At the ML-r2SCAN level, CuZn3S4 in Pmn21 shows a lowest plasmon of 2 eV.

At the ML-r2SCAN level, ScCoCuGa in No. 216 shows a lowest plasmon of 15 eV.

At the ML-r2SCAN+rVV10 level, Sc4GeTe3 in Ibam shows a lowest plasmon of 17 eV.

At the ML-r2SCAN level, Ba2Y6Tc3Sb12Pd9Au4 in No. 38 shows a lowest plasmon of 14 eV.

At the ML-r2SCAN level, Ti2TaBi in No. 123 shows a lowest plasmon of 18 eV.

At the ML-r2SCAN level, Mg2ZrAl4Ge in P4/mmm shows a lowest plasmon of 15 eV.

At the ML-r2SCAN level, ZrAlNi6Ir2 in No. 216 shows a lowest plasmon of 17 eV.

At the ML-r2SCAN+rVV10 level, Y4SnSb2Se in No. 10 shows a lowest plasmon of 15 eV.

According to ML-r2SCAN, Mg5Ag4Zn4 in No. 87 has a lowest plasmon of 10 eV.

At the ML-r2SCAN level, Sc6Ge2SiO3 in No. 12 shows a lowest plasmon of 15 eV.

At the ML-r2SCAN level, CaCu2Ag2Al7 in No. 47 shows a lowest plasmon of 14 eV.

At the ML-r2SCAN level, SmOs2 in No. 74 shows a lowest plasmon of 15 eV.

According to ML-r2SCAN, PdAuIn4 in P4/mmm has a lowest plasmon of 11 eV.

According to ML-r2SCAN, Ca3AuSn2 in P4/mmm has a lowest plasmon of 12 eV.

According to ML-r2SCAN, Ca2RhIn4 in Amm2 has a lowest plasmon of 12 eV.

At the ML-r2SCAN level, AgZn7 in Fm-3m shows a lowest plasmon of 12 eV.

At the ML-r2SCAN level, MnSbCr4S8 in No. 156 shows a lowest plasmon of 20 eV.

According to ML-r2SCAN, LaPd3Hf2 in No. 57 has a lowest plasmon of 12 eV.

At the ML-r2SCAN level, BaLaMn2Sb4 in No. 20 shows a lowest plasmon of 13 eV.

At the ML-r2SCAN level, ScAl2B2 in No. 139 shows a lowest plasmon of 18 eV.

According to ML-r2SCAN, Ti3Rh4Cu in No. 166 has a lowest plasmon of 12 eV.

At the ML-r2SCAN level, TiRuPdAu in No. 47 shows a lowest plasmon of 11 eV.

According to ML-r2SCAN, InAgZn in No. 187 has a lowest plasmon of 10 eV.

According to ML-r2SCAN, CaNi2GeSb in No. 4 has a lowest plasmon of 15 eV.